Machine-learning estimates for real and hypothetical materials.

ML-r²SCAN+rVV10 run on amorphous 49.7SiO₂-24.2Na₂O-26.1TiO₂ (mol%) (remark: a learned potential made the glass) finished: dens. = 2.65 g/cm^3
ML-r²SCAN+rVV10 run on amorphous 44.1B₂O₃-16.9In₂O₃-30.5WO₃-8.5Ga₂O₃ (mol%) (remark: a learned potential made the glass) finished: dens. = 4.37 g/cm^3
ML-r²SCAN+rVV10 run on amorphous 41.2La₂O₃-27.5HfO₂-11.5Y₂O₃-19.8ZrO₂ (mol%) (remark: a learned potential made the glass) finished: dens. = 6.54 g/cm^3
ML-r²SCAN+rVV10 run on amorphous Hf₀.₅₁Al₀.₄₉O₀.₇₀₂N₀.₇₀₂ (remark: a learned potential made the glass) finished: dens. = 7.19 g/cm^3
ML-r²SCAN+rVV10 run on amorphous 46.6Al₂O₃-49.6SiO₂-3.8Y₂O₃ (mol%) (remark: a learned potential made the glass) finished: dens. = 2.95 g/cm^3
ML-r2SCAN run on amorphous Fe₇₃Ge₂₇ (remark: a learned potential made the glass) finished: dens. = 7.70 g/cm^3
ML-r²SCAN+rVV10 run on amorphous 66.2SiO₂-29.9P₂O₅-3.9ZrO₂ (mol%) (remark: a learned potential made the glass) finished: dens. = 2.45 g/cm^3
ML-r²SCAN+rVV10 run on amorphous Si₃₀Te₆₂S₈ (remark: a learned potential made the glass) finished: dens. = 4.23 g/cm^3
ML-r²SCAN+rVV10 run on amorphous 65SiO₂-22TiO₂-13ZrO₂ (mol%) (remark: a learned potential made the glass) finished: dens. = 2.82 g/cm^3
ML-r²SCAN+rVV10 run on amorphous 90Al₂O₃-5Ta₂O₅-5La₂O₃ (mol%) (remark: a learned potential made the glass) finished: dens. = 3.78 g/cm^3
ML-r²SCAN+rVV10 run on amorphous Ge₁₈Si₃₂W₁₁Te₃₉ (remark: a learned potential made the glass) finished: dens. = 5.22 g/cm^3
ML-r²SCAN+rVV10 run on amorphous Ge₃₄Si₁₁In₅₅ (remark: a learned potential made the glass) finished: dens. = 6.20 g/cm^3
ML-r²SCAN+rVV10 run on amorphous Hf62Al30Co8 oxide (remark: a learned potential made the glass) finished: dens. = 7.78 g/cm^3
ML-r²SCAN+rVV10 run on amorphous As39Ge61 (remark: a learned potential made the glass) finished: dens. = 5.17 g/cm^3
ML-r²SCAN+rVV10 run on amorphous 55.3GeO₂-38.3HfO₂-6.4Al₂O₃ (mol%) (remark: a learned potential made the glass) finished: dens. = 5.89 g/cm^3
ML-r²SCAN+rVV10 run on amorphous 79TeO₂-21HfO₂ (mol%) (remark: a learned potential made the glass) finished: dens. = 6.08 g/cm^3
ML-r²SCAN+rVV10 run on amorphous Sb₂₄Te₅₉S₁₇ (remark: a learned potential made the glass) finished: dens. = 5.44 g/cm^3
ML-r²SCAN+rVV10 run on amorphous Si₀.₈₉B₀.₀₇La₀.₀₄O₁.₀₁₃N₀.₆₂₁ (remark: a learned potential made the glass) finished: dens. = 2.74 g/cm^3
ML-r²SCAN+rVV10 run on amorphous Ir65Ta20Mg15 oxide (remark: a learned potential made the glass) finished: dens. = 7.90 g/cm^3
ML-r²SCAN+rVV10 run on amorphous 48.8Al₂O₃-16.5Y₂O₃-21.5WO₃-13.2BaO (mol%) (remark: a learned potential made the glass) finished: dens. = 4.52 g/cm^3
ML-r2SCAN run on amorphous Fe₈₂B₇Mo₈Co₃ (remark: a learned potential made the glass) finished: dens. = 7.87 g/cm^3
ML-r²SCAN+rVV10 run on amorphous Si47Co41Sn12 oxide (remark: a learned potential made the glass) finished: dens. = 3.68 g/cm^3
ML-r²SCAN+rVV10 run on amorphous Sn58Sr42 oxide (remark: a learned potential made the glass) finished: dens. = 5.61 g/cm^3
ML-r2SCAN run on amorphous Fe₅₃In₃₇Ta₁₀ (remark: a learned potential made the glass) finished: dens. = 8.94 g/cm^3
ML-r2SCAN run on amorphous Co₄₉Fe₂₇Mo₁₄B₁₀ (remark: a learned potential made the glass) finished: dens. = 8.57 g/cm^3
ML-r²SCAN+rVV10 run on amorphous Hf₀.₅₉Si₀.₂₆Sc₀.₁₅O₀.₄₉₂N₀.₉₅₅ (remark: a learned potential made the glass) finished: dens. = 7.62 g/cm^3
ML-r²SCAN+rVV10 run on amorphous In42Te33Se25 (remark: a learned potential made the glass) finished: dens. = 5.63 g/cm^3
ML-r2SCAN run on amorphous Ni₅₉Pb₃₅Si₆ (remark: a learned potential made the glass) finished: dens. = 10.00 g/cm^3
ML-r²SCAN+rVV10 run on amorphous Sb55Ge18La27 (remark: a learned potential made the glass) finished: dens. = 6.26 g/cm^3
ML-r²SCAN+rVV10 run on amorphous 94.7SiO₂-5.3Nb₂O₅ (mol%) (remark: a learned potential made the glass) finished: dens. = 2.41 g/cm^3
ML-r²SCAN+rVV10 run on amorphous La53Si40Zr7 oxide (remark: a learned potential made the glass) finished: dens. = 4.97 g/cm^3
ML-r²SCAN+rVV10 run on amorphous 63.9SiO₂-20.5B₂O₃-15.7TiO₂ (mol%) (remark: a learned potential made the glass) finished: dens. = 2.23 g/cm^3